SrO(100) [Fm$\bar{3}$m] covered by WS$_2$(0001) [P6$_3$/mmc] | ML-r2SCAN+rVV10 with HSE06 band edges | valence offset (film less substrate): -0.1 eV
PbSe(111) [Fm$\bar{3}$m] covered by ScTaO$_4$(010) [P2/c] | ML-r2SCAN+rVV10 with HSE06 band edges | valence offset (film less substrate): -4.0 eV
SiO$_2$(10$\bar{1}$0) [P3$_2$21] covered by MgWO$_4$(010) [P2/c] | ML-r2SCAN+rVV10 with HSE06 band edges | valence offset (film less substrate): -0.3 eV
GeTe(11$\bar{2}$0) [R3m] covered by Ag$_2$SiS$_3$(001) [P2$_1$/c] | ML-r2SCAN+rVV10 with HSE06 band edges | valence offset (film less substrate): -1.1 eV
SrGeTeO$_6$(0001) [P312] covered by HfO$_2$(001) [P4$_2$/nmc] | ML-r2SCAN+rVV10 with HSE06 band edges | valence offset (film less substrate): -3.1 eV
Li$_3$P(0001) [P6$_3$/mmc] covered by CsHgF$_3$(100) [Pm$\bar{3}$m] | ML-r2SCAN+rVV10 with HSE06 band edges | valence offset (film less substrate): -2.0 eV
Ca$_2$Sn(001) [Pnma] covered by CsCl(110) [Pm$\bar{3}$m] | ML-r2SCAN+rVV10 with HSE06 band edges | valence offset (film less substrate): -5.6 eV
Ca$_2$Pt$_3$O$_8$(0001) [R$\bar{3}$m] covered by BeTe(110) [F$\bar{4}$3m] | ML-r2SCAN+rVV10 with HSE06 band edges | valence offset (film less substrate): -0.5 eV
Ge(100) [Fd$\bar{3}$m] covered by Ba$_3$P$_2$O$_8$(0001) [R$\bar{3}$m], fit 2 | ML-r2SCAN+rVV10 with HSE06 band edges | valence offset (film less substrate): -2.9 eV
RbF(100) [Fm$\bar{3}$m] covered by Y$_3$Al$_5$O$_{12}$(110) [Ia$\bar{3}$d] | ML-r2SCAN+rVV10 with HSE06 band edges | valence offset (film less substrate): 2.6 eV
BN(0001) [P6$_3$/mmc] covered by ThSiO$_4$(110) [I4$_1$/amd] | ML-r2SCAN+rVV10 with HSE06 band edges | valence offset (film less substrate): -2.0 eV
ZnSe(110) [F$\bar{4}$3m] covered by Lu$_2$Ti$_2$O$_7$(110) [Fd$\bar{3}$m] | ML-r2SCAN+rVV10 with HSE06 band edges | valence offset (film less substrate): -2.3 eV